The following values are all machine-learning estimates of the named functional's results, rather than calculations or measurements. Some random noise has been added.

Question: For a single P atom replacing As immediately neighbouring Cu at an interstitial site in BAs (F-43m), what is the pair binding energy (energy of the isolated neutral defects minus that of the neutral pair) in surrogate HSE06? Answer: 0.7 eV.
Result for the nearest-neighbour pair of the Au-on-Zr substitution and P occupying one O site in ZrSiO4, surrogate HSE06 level, pair binding energy (neutral charge states, negative if unbound): 4.1 eV.
Evaluating the binding energy (energy released when two neutral defects form a neutral pair) for In occupying one Ga site as a nearest neighbour of Ti at an interstitial site in GaSb (F-43m) with surrogate HSE06 gives about 0.4 eV.
What does surrogate HSE06 give for the pair binding energy (neutral charge states, negative if unbound) of an interstitial Cu atom and the Zr interstitial in adjacent positions in the CeO2 lattice? 0.6 eV.
Applied to a single Ta interstitial paired with a single W interstitial at nearest-neighbour distance in zinc-blende ZnS, surrogate HSE06 gives the pair binding energy (energy of the isolated neutral defects minus that of the neutral pair) as 3.4 eV.
Note that the surrogate HSE06 complex binding energy (sum of the two neutral formation energies minus that of the neutral pair) for P occupying one Sr site paired with N on the O sublattice at nearest-neighbour distance in tetragonal SrTiO3 is 2.94 eV.
Surrogate HSE06 predicts the neutral complex binding energy for O at an interstitial site directly beside one Cr atom in place of a host C atom in diamond to be 3.0 eV.
If surrogate HSE06 is used for a complex of one H atom adsorbed on the sheet and an added Mn atom on top of the layer at nearest-neighbour separation in monolayer WSe2, the resulting defect-pair binding energy (all species neutral, positive for attraction) is 1.3 eV.
If you need the defect-defect binding energy for a defect pair in polar orthorhombic HfO2 with interstitial Li next to the La-on-Hf substitution (remark: all defects neutral), surrogate HSE06 gives about 5.5 eV.
Result for one H atom in an interstitial position as a nearest neighbour of the Pd interstitial in 3C-SiC, surrogate HSE06 level, binding energy (energy released when two neutral defects form a neutral pair): about 2.4 eV.
The short answer is that the surrogate HSE06 complex binding energy (sum of the two neutral formation energies minus that of the neutral pair) for a defect pair in monolayer MoS2 with the S adatom next to the Ni adatom is 1.80 eV.
With exchange and correlation described by surrogate HSE06, the binding energy (cost of moving the two defects far apart, all species neutral) for one Se atom in place of a host O atom and Sb occupying one O site in adjacent positions in the wurtzite BeO lattice is 0.53 eV.
